{"formula": "Rb4CdF6", "sg": "R-3c", "xc": "ML-DFT-r2SCAN", "remark": "without LO-TO splitting", "ω_max(Γ) [1/cm]": 355}
{"formula": "La2Ag2O2TeS", "sg": "P4mm", "xc": "ML-DFT-r2SCAN", "remark": "without LO-TO splitting", "ω_max(Γ) [1/cm]": 433}
{"formula": "Sr3As2S6", "sg": "C2/c", "xc": "ML-DFT-r2SCAN", "remark": "without LO-TO splitting", "ω_max(Γ) [1/cm]": 377}
{"formula": "Ca3In2Si3O12", "sg": "Ia-3d", "xc": "ML-r2SCANh", "remark": "without LO-TO splitting", "ω_max(Γ) [1/cm]": 985}
{"formula": "KF·2H2O", "sg": "P21/c", "xc": "ML-r2SCAN+rVV10", "remark": "without LO-TO splitting", "ω_max(Γ) [1/cm]": 3694}
{"formula": "NdS2", "sg": "P21/c", "xc": "ML-DFT-r2SCAN", "remark": "without LO-TO splitting", "ω_max(Γ) [1/cm]": 395}
{"formula": "LiGe3SbSe5", "sg": "R3m", "xc": "ML-DFT-r2SCAN", "remark": "without LO-TO splitting", "ω_max(Γ) [1/cm]": 277}
{"formula": "Pa2O5", "sg": "C2/m", "xc": "ML-DFT-r2SCAN", "remark": "without LO-TO splitting", "ω_max(Γ) [1/cm]": 698}
{"formula": "Ag2CrTi2S6", "sg": "C2/m", "xc": "ML-DFT-r2SCAN", "remark": "without LO-TO splitting", "ω_max(Γ) [1/cm]": 376}
{"formula": "K(BF4)Xe2", "sg": "I-4", "xc": "ML-DFT-r2SCAN", "remark": "without LO-TO splitting", "ω_max(Γ) [1/cm]": 1104}
{"formula": "Sr3BaO4", "sg": "Pm-3m", "xc": "ML-r2SCANh", "remark": "without LO-TO splitting", "ω_max(Γ) [1/cm]": 288}
{"formula": "Zn2HfSe4", "sg": "I-4", "xc": "ML-r2SCAN+rVV10", "remark": "without LO-TO splitting", "ω_max(Γ) [1/cm]": 249}
{"formula": "AgTeO2(ClO3)", "sg": "Pbcn", "xc": "ML-DFT-r2SCAN", "remark": "without LO-TO splitting", "ω_max(Γ) [1/cm]": 965}
{"formula": "BiGaSe3", "sg": "Ama2", "xc": "ML-r2SCAN+rVV10", "remark": "without LO-TO splitting", "ω_max(Γ) [1/cm]": 260}
{"formula": "ZrTe2O8", "sg": "C2/c", "xc": "ML-B3LYP", "remark": "without LO-TO splitting", "ω_max(Γ) [1/cm]": 885}
{"formula": "BaMgIClF2", "sg": "P1", "xc": "ML-r2SCAN+rVV10", "remark": "without LO-TO splitting", "ω_max(Γ) [1/cm]": 438}